Surrogate-model predictions

ML-predicted r2SCAN+rVV10 run on Pnma PtSi(101) on P42/mnm RuO2(110) finished: interfacial work of separation = 2.18 J/m²
ML-predicted r2SCAN+rVV10 run on F-43m AlP(110) on F-43m ScNiSb(110) finished: interfacial work of separation = 1.49 J/m²
ML-predicted r2SCAN+rVV10 run on I41md TaP(001) on Fm-3m NaH(100) (remark: this method failed a lab check: work of separation) finished: interfacial work of separation = 2.28 J/m²
ML-predicted r2SCAN+rVV10 run on ZrB12(111)/TiIr3(111) junction finished: interfacial work of separation = 5.88 J/m²
ML-predicted r2SCAN+rVV10 run on ScSi(010)/NdPt2(110) junction finished: interfacial work of separation = 3.21 J/m²
ML-predicted r2SCAN+rVV10 run on Fddd SrN6(011) on Fm-3m Mg2Sn(110) finished: interfacial work of separation = 0.58 J/m²
ML-predicted r2SCAN+rVV10 run on PdGe(101)/ErMg(111) junction finished: interfacial work of separation = 3.04 J/m²
ML-predicted r2SCAN+rVV10 run on Zr3Al3C5(0001)/Fe3Si(111) junction finished: interfacial work of separation = 3.22 J/m²
ML-predicted r2SCAN+rVV10 run on LaRh(010)/ThTe(110) junction finished: interfacial work of separation = 1.41 J/m²
ML-predicted r2SCAN+rVV10 run on Pb(100)/TiO2(100) (P42/mnm) junction (remark: this method failed a lab check: work of separation) finished: interfacial work of separation = 0.42 J/m²
ML-predicted r2SCAN+rVV10 run on PtP2(110)/PrScO3(100) junction finished: interfacial work of separation = 1.48 J/m²
ML-predicted r2SCAN+rVV10 run on Hf2Te(001)/AuSn(0001) junction finished: interfacial work of separation = 1.43 J/m²
ML-predicted r2SCAN+rVV10 run on Fm-3m Al(110) on Pm-3m LaPb3(100) finished: interfacial work of separation = 1.5 J/m²
ML-predicted r2SCAN+rVV10 run on TiO(001)/Mg2SiO4(100) junction (remark: this method failed a lab check: work of separation) finished: interfacial work of separation = 1.48 J/m²
ML-predicted r2SCAN+rVV10 run on Ir(100)/CoCr2O4(110) junction (remark: this method failed a lab check: work of separation) finished: interfacial work of separation = 2.1 J/m²
ML-predicted r2SCAN+rVV10 run on P63/mmc Ti2GaC(0001) on P-3m1 Ti2O(0001) finished: interfacial work of separation = 4.71 J/m²
ML-predicted r2SCAN+rVV10 run on Fm-3m BaF2(110) on F-43m CdS(100) finished: interfacial work of separation = 0.62 J/m²
ML-predicted r2SCAN+rVV10 run on β-Co(111)/Nb3B2(110) junction finished: interfacial work of separation = 4.8 J/m²
ML-predicted r2SCAN+rVV10 run on Fe3Al2Si4(010)/Fe(111) junction finished: interfacial work of separation = 4.43 J/m²
ML-predicted r2SCAN+rVV10 run on P63/mmc Os(10-10) on Pm-3m TiRe(110) finished: interfacial work of separation = 6.28 J/m²
ML-predicted r2SCAN+rVV10 run on BaMoO3(100)/LaRh(010) junction finished: interfacial work of separation = 3.15 J/m²
ML-predicted r2SCAN+rVV10 run on ThNi2(0001)/Cs2PtCl6(111) junction (remark: this method failed a lab check: work of separation) finished: interfacial work of separation = 2.03 J/m²
ML-predicted r2SCAN+rVV10 run on AuSn4(010)/ScRh3(110) junction finished: interfacial work of separation = 3.45 J/m²
ML-predicted r2SCAN+rVV10 run on Zr2Se(110)/PdTe(0001) junction finished: interfacial work of separation = 3.17 J/m²